- SrYF5 [C2/c], Mn on Y's site: ML-DD-RSH-CAM (remark: further charges may be stable) (-1/0) level relative to the valence band maximum 5.42 eV
- MgSO4·H2O [C2/c], F on O's site: ML-r2SCAN with HSE06 band edges (remark: further charges may be stable) (-1/0) level relative to the valence band maximum 3.98 eV
- columbite magnesium niobate, W at the Nb position: ML-r2SCAN with HSE06 band edges (remark: further charges may be stable) (-1/0) level relative to the valence band maximum 4.52 eV
- KCaSiO$_{3}$(OH) [P2$_{1}$], vacancy on the K sublattice: ML-r2SCAN with HSE06 band edges (remark: further charges may be stable) (-1/0) level relative to the valence band maximum 1.57 eV
- Ag$_{7}$TaS$_{6}$ [Pc], Cu at the Ta position: ML-HSE (remark: further charges may be stable) (-1/0) level relative to the valence band maximum 0.43 eV
- La2(SeO3)3 [Pnma], Cl on O's site: ML-r2SCAN with HSE06 band edges (remark: further charges may be stable) (-1/0) level relative to the valence band maximum 2.63 eV
- C$_{15}$H$_{11}$IO$_{4}$ [P$\bar{1}$], N at the O position: ML-HSE (remark: further charges may be stable) (-1/0) level relative to the valence band maximum 2.25 eV
- C5H8NO8PSr2 [P-1], Sr on H's site: ML-DD-RSH-CAM (remark: further charges may be stable) (-1/0) level relative to the valence band maximum 6.17 eV
- WMoSe2S2 [P-6m2], Nb on W's site: ML-HSE (remark: further charges may be stable) (-1/0) level relative to the valence band maximum 0.06 eV
- Ge$_{3}$N$_{4}$ (germanium(IV) nitride) [P6$_{3}$/m], Al at the Ge position: ML-HSE (remark: further charges may be stable) (-1/0) level relative to the valence band maximum 0.71 eV
- spinel mercury chromium sulfide, vacancy on the Cr sublattice: ML-HSE (remark: further charges may be stable) (-1/0) level relative to the valence band maximum 0.88 eV
- Rb$_{2}$Ni$_{3}$S$_{4}$ [Fmmm], Ti at the Ni position: ML-HSE (remark: further charges may be stable) (-1/0) level relative to the valence band maximum 2.18 eV